ML estimates for possibly hypothetical materials (not calculations).

ML-r²SCAN+U run on FeCoO2 (space group I4_1/amd) finished: E(VB) − E(VB−1) = 0.02 eV
ML-r²SCAN+rVV10 run on Sn13H13N5O (space group P-1) finished: E(VB) − E(VB−1) = 0.15 eV
ML-DFT (r2SCAN) run on Rb4ScIn3S8 (space group R-3m) finished: E(VB) − E(VB−1) = 0.00 eV
ML-r²SCAN+rVV10 run on PaICl6 (space group C2/m) finished: E(VB) − E(VB−1) = 0.25 eV
ML-DFT (r2SCAN) run on Lu4U2GaS2BrO20 (space group P2) finished: E(VB) − E(VB−1) = 0.01 eV
ML-r²SCAN+rVV10 run on PtSiSeS2 (space group C2/m) finished: E(VB) − E(VB−1) = 0.18 eV
ML-DFT (r2SCAN) run on Er(HF)(GaF4)2F (space group P2_1/m) finished: E(VB) − E(VB−1) = 0.00 eV
ML-DFT (r2SCAN) run on Se2MoO4 (space group Fddd) finished: E(VB) − E(VB−1) = 0.08 eV